Within ML-r2SCAN+U, NiAs2S6 (P-1) (at 300 K) is found to have a volumetric heat capacity at constant volume of 1.62 MJ/(m³ K). Within ML-r2SCAN with spin–orbit coupling, ClCsF₂Na₂ (P2₁/m) is found to have a spin splitting of the valence band of 0.00 meV. Within ML-r2SCAN shifted to the HSE06 gap, BO₁₁RbV₂Zn₄ (P2₁/m) is found to have a theoretical maximum power conversion efficiency of a 0.5 μm thick solar cell from direct absorption of 0.0 %. Within ML-HSE06 with spin–orbit coupling, the Ga₀.₅₆₂₅In₀.₄₃₇₅As/Mg₀.₆₈₇₅Zn₀.₃₁₂₅Te heterojunction, coherently strained to (001)-oriented AlAs₀.₃₇₅Sb₀.₆₂₅ is found to have an estimated bandgap of In₀.₄₃₇₅Ga₀.₅₆₂₅As of 0.435 eV. Within ML-HSE06, a Sb dopant on a Ge site in AlCuGeS₄ (I4̄) (remark: further charges may be stable) is found to have a donor ionization energy (+/0) of 1.63 eV. BeCd3Te4 (P-43m) was studied in ML-r2SCAN+rVV10 shifted to the HSE06 gap, where its optical constant n at 589 nm equals 3.01. Within ML-r2SCAN+rVV10, NiCo2Si6 (C2/m) is found to have an interband ε2 at 1.5 eV of 13.5. Ag₂BiCl₆K (R3) was studied in ML-r2SCAN+rVV10, where its density ρ equals 4.22 g/cm³.